Surrogate-model predictions

surrogate r2SCAN+rVV10 run on Tb (0001) (P6₃/mmc) covered by RuAl (111) (Pm3̄m) finished: interface separation energy = 4.45 J/m^2
surrogate r2SCAN+rVV10 run on P63/mmc Lu(0001) on Pca21 HfO2(100) (remark: this method failed a lab check: work of separation) finished: interface separation energy = 2.34 J/m^2
surrogate r2SCAN+rVV10 run on TaMoN (001) (P4/nmm) covered by Ag₂F (101̄0) (P3̄m1) finished: interface separation energy = 1.92 J/m^2
surrogate r2SCAN+rVV10 run on Zr (0001) deposited on MgF₂ (101) (remark: this method failed a lab check: a work of adhesion's change between two substrates) finished: work of interfacial separation per unit area = 1.17 J/m^2
surrogate r2SCAN+rVV10 run on Hf (0001) (P6₃/mmc) covered by NbP (001) (I4₁md) finished: interface separation energy = 4.47 J/m^2
surrogate r2SCAN+rVV10 run on Pm-3m LaPb3(111) on Cmc21 MoP2(010) finished: interface separation energy = 1.28 J/m^2
surrogate r2SCAN+rVV10 run on MgI₂ (011̄1) (P3̄m1) covered by ScPt₃ (100) (Pm3̄m) (remark: this method failed a lab check: work of separation) finished: interface separation energy = 1.16 J/m^2
surrogate r2SCAN+rVV10 run on InPO₄ (010) (Cmcm) covered by ThIr₅ (101̄0) (P6/mmm) (remark: this method failed a lab check: work of separation) finished: interface separation energy = 2.38 J/m^2